Estimates, from a fitted model

# ML-estimated refractive index; ML-estimated ΔH_f [eV/atom]; ML-estimated band gap [eV]; ML-estimated melting point [kelvin]; ML-estimated polycrystalline bulk modulus [GPa]
KYTe2 (potassium yttrium telluride), 2.6 -1.61 2.4 1583 30
Na12Mn3Ge2Cl6O10, 1.6 -2.03 3.6 1067 42
(OH4)2SnBr6 (No. 225), 1.8 -0.75 3.5 390 11
K0.8Ag0.2F, 1.4 -2.55 5.2 901 37
GePbO4, 2.3 -1.39 2.3 1306 190
Cs7Co3Pd2Cl17 (cesium cobalt palladium chloride), 1.7 -1.63 2.3 705 16
Ba2NF (No. 141), 2.2 -2.00 1.9 1499 51
RbSbO(OH)4, 1.6 -1.40 4.6 773 31
KRb9Mn3F22 (potassium rubidium manganese fluoride), 1.5 -2.91 3.1 914 30
Bi0.95Sb0.05SeCl (No. 62), 3.1 -0.65 1.6 786 29
AgNdO2 (silver neodymium oxide), 2.1 -2.37 3.4 1970 100
Fe1.05Mn0.01Ge0.9504Si0.0096H6O6, 1.7 -1.30 3.2 738 74
Ag3(SO4)F, 1.8 -1.06 3.3 839 61
RbAg(CO)2, 1.8 -0.81 3.1 832 28
In1.2Al0.8O3, 1.9 -2.53 4.0 2197 200
BaSmCuIO3, 2.2 -2.54 2.2 1486 63
H4IN, 1.8 -0.44 4.5 475 14
Na2SnWO6 (sodium tin tungsten oxide) (No. 14), 2.0 -2.15 3.3 1610 130
SrH2CClO3, 1.6 -1.81 4.7 846 39
Be0.77Zn0.23Se (beryllium zinc selenide), 2.4 -0.91 3.9 1841 80
Zn(CSb)2, 3.3 0.46 1.2 994 52
Ba4NaNb3O12 (barium sodium niobium oxide), 2.1 -3.14 3.8 1863 120
SbNi0.5Mn1.5S6V, 3.1 -0.74 0.9 1052 40
K2Tl3In3TeS9, 2.5 -0.70 2.2 885 22